# Output of a DFT surrogate

ML-r2SCAN with HSE06 band edges run on GaF3 (Cmcm), interstitial Ga, in the growth that favours it most (remark: further charges may be stable) finished: formation energy with Fermi level at valence band top (charge -1) = 10.6 eV
ML-r²SCAN run on Mg8Pd2Ga (C2/m) finished: reflectance (550 nm) = 78 %
ML-r²SCAN run on Zr5SnP2 (I4/mcm, #140) finished: elastic constant (C33) = 205 GPa
ML-r²SCAN run on CdRhF6 (R-3, #148) finished: elastic constant (C13) = 28 GPa